Surrogate-model predictions

[ML-r2SCAN+rVV10] hexagonal Mg(0001)/orthorhombic SrSn(001) interface: work of interfacial separation = 0.95 J m⁻²
[ML-r2SCAN+rVV10] hexagonal SrPd₅(0001)/half-Heusler NdPdBi(110) interface (remark: this method failed a lab check: work of separation): work of interfacial separation = 2.94 J m⁻²
[ML-r2SCAN+rVV10] Fm-3m Ir(111) on R-3 CaPtF6(01-12) (remark: this method failed a lab check: work of separation): work of interfacial separation = 0.81 J m⁻²
[ML-r2SCAN+rVV10] kagome CoSn(10-10)/chalcopyrite MgGeP₂(110) interface (remark: this method failed a lab check: work of separation): work of interfacial separation = 2.09 J m⁻²